Estimates, from a fitted model

For each compound: ML-estimated band gap [eV]; ML-estimated thermal conductivity [W m⁻¹ K⁻¹]; ML-estimated atomic volume Ω [Å³]; ML-estimated Debye temperature θ_D [kelvin]
Zn0.03Ni0.97O [R-3m]: 3.80 19 9.12 593
rubidium silver lead sulfide RbAgPbS3: 1.48 0.53 27.0 160
K2Ir(HO)6: 1.63 1.6 10.72 302
orthorhombic strontium aluminum oxide Sr2Al2O5 [Ima2, no. 46]: 5.91 3.1 12.92 509
Rb2ReBr2Cl4: 1.99 0.68 29.5 140
Er0.6Tm0.4V2BiO8: 2.68 2.0 13.64 350
Sr3CO: 1.14 1.6 22.5 325
triclinic As4Ru [P-1, no. 2]: 0.29 9 18.18 409
P4SiBe2Sn: 1.79 21 18.10 512
Rb0.2K0.8C4HCl2O4: 3.40 1.7 15.37 223
P2O4.5B0.5: 6.30 4.0 13.46 362
AlV(SO4)2: 2.85 3.4 12.29 435
Eu3MgTa2O9: 2.15 3.0 12.90 414
GaP0.3As0.7O4 [P3121]: 5.65 3.7 13.22 352
SrGeSeS2: 2.68 1.0 25.7 243
ErP2BiO8: 4.41 2.1 13.01 391
SbTeClO3 [Pna21]: 3.24 1.4 18.34 220
KSbAs2O8: 3.88 4.2 14.84 322
Rb0.8K0.2Nd2CuS4: 1.90 1.2 24.8 260
ytterbium cadmium chloride Yb2Cd3Cl12: 4.14 1.2 26.7 177
KPd2BO3F2: 2.16 2.9 14.30 268
vanadium oxide V3O4: 0.28 6.7 9.88 599
Mg2SiSe4: 3.02 1.7 23.2 283
tetragonal GeMgP2 [I-42d, no. 122]: 2.08 21 21.9 397